Al₃Ga₃Fe₇Pd (space group I-4)
functional: ML-DFT-r2SCAN
vibrational free energy F_vib at T = 50 K: 38 meV per atom

Li₂Ca₂Si₂O₇ (space group P6₁22)
functional: ML-DFT-r2SCAN
density-of-states mass of conduction electrons: 0.5 m_e

C₁₄H₁₃AgCl₂O₁₀ (space group P-1)
functional: ML-r²SCAN+rVV10
cohesive energy (E_coh): 4.7 eV per atom

Cu₂WS₄(001)/Sb₂Te₃(0001) interface
functional: ML-r²SCAN+rVV10 with HSE06 band edges
conduction band discontinuity ΔEc (positive if higher in the film): 0.6 eV

MgTiRhCu (space group F-43m)
functional: ML-DFT-r2SCAN
interband part of Im ε(ω) at a photon energy of 5 eV: 7.9

Cu3Ag3Sn2Cl16 (space group C222)
functional: ML-DFT-r2SCAN
cohesive energy including spin-orbit coupling: 2.8 eV per atom

ZrCuGeSn (space group I-4m2)
functional: ML-DFT-r2SCAN
interband part of Im ε(ω) at a photon energy of 0.75 eV: 28

V₆Mo₅Cr (space group Cmmm)
functional: ML-DFT-r2SCAN
magnetic moment: 0.00 μ_B/atom

Cu4Ni3Bi4Rh (space group Pnma)
functional: ML-DFT-r2SCAN
interband part of Im ε(ω) at a photon energy of 3 eV: 15

CsYCdS₃ (space group Cmcm), Sc_S
functional: ML-r²SCAN+rVV10, against HSE06's band edges
energy separation between the deepest defect level and the nearest band edge: 1.6 eV

ZrTa₂C₃ (space group P-1)
functional: ML-DFT-r2SCAN
Fermi-level density of states: 0.27 per eV per atom

TiMnCo2Rh2H2 (space group P-4m2)
functional: ML-DFT-r2SCAN
interband part of Im ε(ω) at a photon energy of 1.5 eV: 26

C44H26 (space group P-1)
functional: ML-DFT-r2SCAN
electron polaron effective mass: 2.5 m_e

AlMoO₃ (space group P2₁/m)
functional: ML-r²SCAN+U and HSE06
optical birefringence: 0.19

WGe₂/AlSb(001) contact
functional: ML-r²SCAN with HSE06 band edges
remark: this method failed a lab check
Schottky barrier to the valence band: 0.6 eV

Ba2CaAg3Sn4 (space group P-4m2)
functional: ML-r²SCAN+rVV10
Fermi-level density of states: 0.54 per eV per atom

NaTmSiO₄ (space group Pnma), for T = 300 K
functional: ML-DFT-r2SCAN
percentage contribution of tunneling to thermal conductivity: 5

P6/mmm BaAg5(0001) on P6/mmm YCu5(0001)
functional: ML-r²SCAN+rVV10
Φ(film) − Φ(substrate): -0.3 eV

InGdTeO6 (space group P42nm), (100) surface
functional: ML-DFT-r2SCAN
ESS − EV (filled surface states): 0.47 eV

Sr₃SbTe₃ (space group R-3)
functional: ML-r²SCAN shifted to the HSE06 gap + spin-orbit coupling
optical constant n at 589 nm: 2.8

K₃Rb₄LiAg₂Se₁₇ (space group P-3m1)
functional: ML-r²SCAN + spin-orbit coupling
spin splitting of the valence band: 0.0 meV

BaPdSn2 (space group Pmn21)
functional: ML-DFT-r2SCAN
remark: probably metallic, and in good metals electrons carry most of the heat
amorphous limit of the lattice thermal conductivity: 0.41 W/(m·K)

Hf6Tl4Cu4Hg3Se19 (space group P1), (10-1) surface
functional: ML-DFT-r2SCAN
estimated surface electronic gap: 0.8 eV

Li₂CaInO₄ (space group Cc)
functional: ML-r²SCAN+U shifted to the HSE06 gap
optical constant n at 589 nm: 2.0